Q: What does ML-r²SCAN give for PdIn₅ intermetallic (space group Pmmn, #59)?
A: The crystal density is 8.0 g/cm^3.

Task: estimate the ML-HSE result for SnSeO (space group Ibam, #72).
Answer: crystal density 5.2 g/cm^3

Task: estimate the ML-r²SCAN result for Ag₁₂Cu₂Zn₇ intermetallic (space group P-3, #147).
Answer: crystal density 10 g/cm^3

Q: What does ML-r²SCAN give for the molybdenum nickel arsenide Mo₂NiAs (space group I-42m, #121)?
A: The crystal density is 10 g/cm^3.

Q: What does ML-HSE give for the silver scandium vanadium oxide AgScV₂O₇ (space group P2₁/c, #14)?
A: The crystal density is 4.1 g/cm^3.

Task: estimate the ML-r2SCAN+rVV10 result for the copper platinum sulfide CuPtS₄ (space group P2₁/c, #14).
Answer: crystal density 6.4 g/cm^3

Task: estimate the ML-r2SCAN+rVV10 result for Si8H16Cl5NbO2 (space group P-1).
Answer: crystal density 1.8 g/cm^3

Task: estimate the ML-r²SCAN result for Sr₂Ca₂ZnNi₆Rh (space group R-3m, #166).
Answer: crystal density 5.9 g/cm^3

Task: estimate the ML-r²SCAN result for Zr₄C₃P (space group R-3m, #166).
Answer: crystal density 6.2 g/cm^3

Task: estimate the ML-r2SCAN+rVV10 result for the lithium scandium uranium selenide LiScUSe₄ (space group Imma, #74).
Answer: crystal density 5.5 g/cm^3

Q: What does ML-r2SCAN+rVV10 give for Nb2Hg2PF17 (space group P21/c)?
A: The crystal density is 4.9 g/cm^3.

Q: What does ML-r²SCAN give for Nd₃In₂Ag₄Sn₂ intermetallic (space group Cmmm, #65)?
A: The crystal density is 8.2 g/cm^3.

Task: estimate the ML-r²SCAN result for Rb2Al3 (space group I4/mmm).
Answer: crystal density 2.5 g/cm^3

Q: What does ML-r²SCAN give for Nb₁₅SiB₁₆ (space group Cmm2, #35)?
A: The crystal density is 7.4 g/cm^3.

Task: estimate the ML-r²SCAN result for the strontium scandium silicide SrScSi₂ (space group Amm2, #38).
Answer: crystal density 3.4 g/cm^3

Task: estimate the ML-r²SCAN result for Sr2TaO4F (space group P21/c).
Answer: crystal density 6.0 g/cm^3

Task: estimate the ML-r²SCAN result for ordered AuIn₀.₅Al₀.₅Te₂ (space group I222, #23).
Answer: crystal density 6.7 g/cm^3

Task: estimate the ML-r2SCAN+rVV10 result for C11H16Br2Ru2OPd (space group C2).
Answer: crystal density 2.7 g/cm^3

Q: What does ML-r²SCAN give for Sc₂Cu₂SbAsO₂ (space group I-4, #82)?
A: The crystal density is 5.7 g/cm^3.

Task: estimate the ML-r²SCAN result for the iridium zinc platinum telluride IrZnPtTe₃ (space group Pmc2₁, #26).
Answer: crystal density 10 g/cm^3

Task: estimate the ML-r²SCAN result for SbZnGa (space group P-6m2, #187).
Answer: crystal density 6.3 g/cm^3

Task: estimate the ML-r2SCAN+rVV10 result for Ho₂(SO₄)₃ (space group P2/c, #13).
Answer: crystal density 4.5 g/cm^3

Q: What does ML-r²SCAN give for Hf₁₀Ge₉TeO₄₀ (space group C2, #5)?
A: The crystal density is 7.8 g/cm^3.

Task: estimate the ML-r2SCAN+rVV10 result for the calcium magnesium tin sulfide CaMgSn₂S₄ (space group Cm, #8).
Answer: crystal density 3.9 g/cm^3